# ML estimates for possibly hypothetical materials (not simulated directly)

When a (0001) slab of rhombohedral Co9Ti2Nd in R3m is calculated with ML-RPBE, the RPBE-calculated adsorption energy E_ads for OH is -1.12 eV.
When monoclinic ScTl2RbCl6 in C2/m is calculated with ML-r²SCAN+rVV10, the electron effective mass m* is 3.1 m0.
When an As-on-Si substitution (As_Si) in rhombohedral silicon carbide in R3m is calculated with an ML model of the study of a defect (r²SCAN, against HSE06's band edges) (remark: further charges may be stable), the ΔH_f of the defect at E_F = E_VBM + E_g/2 in its most favorable growth limit is 1.51 eV.
We ran ML-r²SCAN+rVV10 on a neutral O vacancy (V_O) in orthorhombic barium sulfate in Pbcn (O-rich) and found that its E_form is 2.89 eV.
When Ge–As–Se–S glass (15 at.% Ge, 12 at.% As, 40 at.% Se and 33 at.% S) is calculated with ML-r²SCAN with HSE06's shift (remark: a learned potential made the glass; this method failed a lab check), the estimated optical band gap (Tauc) is 2.00 eV.
When NaNbO3/SrZr0.25Sn0.75O3 on Sr0.5Pb0.5TiO3(001) is calculated with an ML model of a dielectric-dependent hybrid + SOC (remark: this method failed a lab check), the conduction band lineup (SrZr0.25Sn0.75O3 measured from NaNbO3) is 1.77 eV.
When Si-Zr-O-N glass (cation ratio Si:Zr = 73:27, N/(N+O) = 0.25) is calculated with ML-r²SCAN with HSE06's shift (remark: a learned potential made the glass; this method failed a lab check), the estimated optical band gap (Tauc) is 4.21 eV.
We ran ML-HSE06 hybrid DFT on Ba on Sn's site in Ba2SnGeN4 in Pmn21 (remark: further charges may be stable) and found that its (0/-) level relative to the valence band maximum is 0.74 eV.
When Sr4P2O (101) deposited on ZnO (0001)B, fit 3 is calculated with ML-r²SCAN+rVV10 (remark: this method failed a lab check), the ideal work of separation is 2.13 J/m².
We ran an ML model of the study of adsorption in HSE06 (starting from r²SCAN+rVV10's structures) on a (103) slab of tetragonal Co2DyGe2 in I4/mmm and found that its E_ads(O) from HSE06 is -0.56 eV.
We ran ML-r2SCAN meta-GGA on a-ZrO2 covered by Ag3Sn (remark: a learned potential made the glass) and found that its work of separation W_sep without relaxation is 0.45 J/m².
When SrGaInSnOx glass (Sr:Ga:In:Sn = 58:20:16:6) is calculated with ML-r²SCAN+rVV10 (remark: a learned potential made the glass), the density is 5.10 g/cm3.
We ran ML-HSE06 hybrid DFT on Eu2GeS5 in C2/c and found that its formation enthalpy is -1.40 eV atom⁻¹.
We ran ML-r2SCAN meta-GGA on hexagonal Mg3La in P6_3/mmc and found that its ρ(300 K) is 53 micro-ohm cm.
We ran ML-r2SCAN meta-GGA on CdGaAsTe in R3m and found that its r2SCAN electronic dielectric constant is 11.5.
We ran ML-r²SCAN+U on triclinic V4MgO4F6 in P1 and found that its electron effective mass m* is 13.4 m0.